Properties predicted by machine learning for materials that may not exist.

Calculations on Cu2H19C20I2N7 (space group No. 2) with ML-r2SCAN+rVV10 yield a linear pressure coefficient of E_g of -36 meV/GPa.
Calculations on Y5AgSn3 (space group P63/mcm) with ML-DFT (r2SCAN) yield an average speed of sound of 2.82 km/s.
Calculations on Na2ZnSbH (space group No. 11) with ML-r2SCAN with spin–orbit coupling yield a valence-band spin-splitting constant of 0.0000 eV Å.
Calculations on Ba5AlSn (space group P4/mmm) with ML-DFT (r2SCAN) yield a Fermi-surface rms average of v_F of 3.17 ×10⁵ m/s.